Surrogate-model predictions

Crystal & Theory & Remark & W_sep [J/m²] \\
\hline
Fm-3m LaMg3(110) on Imm2 Cu2GeTe3(010) & surrogate r²SCAN+rVV10 & - & 1.5 \\
P-31m Ta2N(10-10) on Fm-3m ZrO2(110) & surrogate r²SCAN+rVV10 & this method failed a lab check: work of separation & 2.5 \\
Mg2Si(111) covered by HfMo2(100) & surrogate r²SCAN+rVV10 & this method failed a lab check: work of separation & 2.9 \\
Pm-3m SrTiO3(110) on Fm-3m K2PdCl6(110) & surrogate r²SCAN+rVV10 & - & 0.4 \\